# Values estimated by a neural network for materials that may not exist (not calculations)

crystal & space group & method & largest squared thickness coupling factor [%] \\
\hline
LiIn$_{2}$CuSe$_{3}$S & R3m & ML-r²SCAN+rVV10 and r²SCAN & 0.5 \\
AuSiAs & R3m & ML-DFT (r2SCAN) & 0.1 \\
Li$_{2}$SbNbO$_{6}$ & P4mm & ML-DFT (r2SCAN) & 9.1 \\
Fr$_{2}$CdGe$_{2}$S$_{6}$ & Cc & ML-DFT (r2SCAN) & 2.1 \\